NbW2MnB4 (Pmm2) / ML-DFT-r2SCAN / shear-wave speed c$_s$ 4.26 km/s
intermetallic Ba$_2$CdIn (#38) / ML-DFT-r2SCAN / shear-wave speed c$_s$ 1.36 km/s
C$_7$H$_5$IrO$_5$Sr (#2) / ML-r2SCAN+rVV10 / shear-wave speed c$_s$ 1.74 km/s
K$_4$Zn$_3$Cl$_{10}$ (potassium zinc chloride) (#64) / ML-DFT-r2SCAN / shear-wave speed c$_s$ 1.82 km/s
Pr$_2$PtH$_4$ (praseodymium platinum hydride) (#62) / ML-DFT-r2SCAN / shear-wave speed c$_s$ 2.14 km/s
Ti5Nb2Rh (P222) / ML-DFT-r2SCAN / shear-wave speed c$_s$ 2.26 km/s
Zr$_3$RhAl$_3$Si$_2$ (zirconium rhodium aluminum silicide) (#189) / ML-DFT-r2SCAN / shear-wave speed c$_s$ 3.59 km/s
CaPt2 (I41/amd) / ML-DFT-r2SCAN / shear-wave speed c$_s$ 2.06 km/s